The (221) surface of Nb6AlSn (Pm-3) was studied in ML-DFT-r2SCAN, where its surface energy per unit area equals 2.07 J m⁻².